CaGa2F6 (space group C2/c, no. 15) was studied in ML-r²SCAN, where its volume equals 15.7 Å³/atom.

Si8V7N (space group F-43m) was studied in ML-HSE, where its volume equals 12.8 Å³/atom.